# Output of a DFT surrogate (not simulated directly)

[ML-HSE06] Pb2GeS4(10-2) slab in P2_1/c, from the bulk band edges: ionisation energy = 5.89 eV
[ML-r²SCAN+rVV10] rhombohedral ZnPdF6(0001) with an orthorhombic K2PtS2(011) overlayer, fit 2 (remark: this method failed a lab check): work of separation (WoS) = 1.66 J/m^2
[ML-r²SCAN+rVV10] Co2SbSe2 in bilayer form (remark: this method failed a lab check): reversible work of separation per unit interface area = 0.539 J/m^2
[ML-r2SCAN] LiSb3O4Br2 in Amm2: conduction-band effective mass = 0.50 m_e
[ML-HSE06] amorphous Te0.57Si0.29Ge0.14 (remark: a learned potential made the glass): predicted band gap (tail states excluded) = 1.62 eV
[ML-HSE06] Na5MgIN2O10 in P-1, (001) surface, from the bulk band edges: ionisation energy = 5.96 eV
[ML-r2SCAN] NaBaPdH3 in P6_3/mmc: predicted energy band gap = 1.60 eV
[ML-HSE06] amorphous S0.37Ge0.35As0.25Te0.03 (remark: a learned potential made the glass): predicted band gap (tail states excluded) = 1.92 eV